Formula  Space group  Case  Method  Heat of solution with respect to the pure elemental solute [eV]
C  P63/mmc  dilute solid solution of hafnium  ML-r²SCAN+rVV10  5.0